These calculated values have been blurred a little, so none is exact.

The migration barrier (in all three dimensions) for migration of the Pt interstitial in Si (neutral charge state), according to approximate HSE, is about 0.43 eV.
In the approximate HSE description of the Y-B pair (Y_Al–B_Al) in AlN, the transition level below conduction band (0/-1) is about -0.12 eV.
The approximate HSE functional places the transition level above valence band (+2/0) for Hf on La's site next to Hf on La's site in hexagonal La2O3 (P-3m1) at 4.18 eV.
The predicted metastable transition level above valence band (+1/0) for the Sn-S pair (Sn_Zn–S_O) in ZnO, using approximate r²SCAN, is 1.73 eV.
At the approximate r²SCAN level, the segregation energy (from the interior of In0.5Ga0.5P) for B substituting for Al, Ga or In at the In0.5Al0.5P/In0.5Ga0.5P(001) interface (0.78×10¹⁴/cm²) is 0.01 eV.
The predicted binding energy (positive if they attract) (C_Al(-2) + Ca_Al(-1) → C_Al–Ca_Al(-3)) for the Ca-C pair (Ca_Al–C_Al) in sapphire (Al2O3) (remark: the host may rearrange around C_Al(-2)), using approximate PBE0, is about 0.25 eV.
If approximate HSE is used for the H-In pair (H_i–In_Zn) in ZnSe, the resulting metastable transition level above valence band (+1/0) is 0.24 eV.
For a Σ5(210) grain boundary in Cu with S in hole 1, in a 2-fold cell, the segregation energy per defect at the approximate r²SCAN level of theory is about -0.89 eV.
For Bi in place of Ge or Si at the interface of Si0.75Ge0.25 on Si(001) (1.69×10¹⁴ per cm²) (remark: the alloy is an ordered stand-in), the partition energy (inside Si0.75Ge0.25 less inside Si) at the approximate HSE level of theory is 0.14 eV.
Checked the approximate r2SCAN+rVV10 with HSE06 band edges electron barrier for 1L-InSe contacted by Pt(110) (remark: this method failed a lab check: a barrier's change between two contacts, against spectra) and got about 0.8 eV.
As for ZrTe(10-11) [P-6m2] on a Pd3Sn(111) [Pm-3m] substrate, the work of separation with approximate r2SCAN+rVV10 comes out at about 2.3 J/m².
We report the approximate r2SCAN+rVV10 with HSE06 band edges hole barrier from the lower sheet into the upper for 1L-PbO/1L-MoS2 (remark: this method failed a lab check: barrier for holes) as about -0.8 eV.
Result for Be in place of Ge or Si at the interface of Si0.5Ge0.5 on Si(110) (1.19×10¹⁴ per cm²) (remark: the alloy is an ordered stand-in), approximate HSE level, segregation energy (from the interior of Si0.5Ge0.5): 0.09 eV.
In the approximate r²SCAN description of Br_i at the Ge/Si(110) heterointerface (1.59×10¹⁴/cm²) (remark: another sort of site lies lower), the energy relative to the main interface site (as an interstitial, in the interior of Ge) is about 0.00 eV.
Note on the PtTa/a-ZrO2 interface (remark: a learned potential made the glass): unrelaxed work of separation with approximate r²SCAN is about 3.13 J/m².
